Surrogate-model predictions

estimated r2SCAN+rVV10 gives M-LiTa<sub>3</sub>O<sub>8</sub> (110) with a TiO<sub>2</sub> (101) (I4<sub>1</sub>/amd) overlayer a work of separation of 0.44 J/m². estimated r2SCAN+rVV10 gives tetragonal CdAs<sub>2</sub> (100) with a cubic SrPd<sub>2</sub> (111) overlayer (remark: this method failed a lab check: work of separation) a work of separation of 1.86 J/m². estimated r2SCAN+rVV10 predicts that cubic Nb<sub>3</sub>Sn (110) with a fcc Al (111) overlayer has a work of separation of 4.34 J/m². estimated r2SCAN+rVV10 gives B2 TbMg (100) with an α-MoGe<sub>2</sub> (100) overlayer a work of separation of 3 J/m². estimated r2SCAN+rVV10 predicts that stannite Cu<sub>2</sub>CdGeTe<sub>4</sub> (001) with a cubic ZrRh<sub>3</sub> (100) overlayer (remark: this method failed a lab check: work of separation) has a work of separation of 2.64 J/m². estimated r2SCAN+rVV10 predicts that tetragonal TiSb<sub>2</sub> (101) with a cubic LaTe (100) overlayer has a work of separation of 1.22 J/m². estimated r2SCAN+rVV10 gives Fm-3m PtSn2(111) on Fm-3m NaI(100) (remark: this method failed a lab check: work of separation) a work of separation of 0.29 J/m². estimated r2SCAN+rVV10 gives cubic Co<sub>2</sub>MnSi (111) with a cubic BaMoO<sub>3</sub> (100) overlayer a work of separation of 2.95 J/m². estimated r2SCAN+rVV10 predicts that cubic YMg (100) with a B2 TbMg (111) overlayer has a work of separation of 1.92 J/m². estimated r2SCAN+rVV10 predicts that tetragonal TiAl (001) with a fcc Ag (110) overlayer has a work of separation of 3.19 J/m². estimated r2SCAN+rVV10 predicts that monoclinic As<sub>2</sub>Te<sub>3</sub> (100) with a monoclinic Gd<sub>3</sub>BiO<sub>3</sub> (20-1) overlayer has a work of separation of 1.2 J/m². estimated r2SCAN+rVV10 predicts that cubic Cs<sub>2</sub>TeCl<sub>6</sub> (111) with a tetragonal CuAl<sub>2</sub> (110) overlayer (remark: this method failed a lab check: work of separation) has a work of separation of 0.47 J/m². estimated r2SCAN+rVV10 gives Pmn21 WTe2(001) on R-3m AgScO2(11-20) (remark: this method failed a lab check: work of separation) a work of separation of 0.43 J/m². estimated r2SCAN+rVV10 predicts that a film of RuAl (110) on aluminium diboride-structured MgB<sub>2</sub> (10−11) (remark: this method has passed no lab check, and failed one on pairs that react) has a work of separation of 3.57 J/m². estimated r2SCAN+rVV10 predicts that orthorhombic ScGe<sub>2</sub> (021) with a C15 MgCu<sub>2</sub> (111) overlayer has a work of separation of 2.69 J/m². estimated r2SCAN+rVV10 gives a film of Os (0001) on fluorite-structured PbF<sub>2</sub> (111) (remark: this method failed a lab check: a work of adhesion's change between two substrates) a work of separation of 1.04 J/m².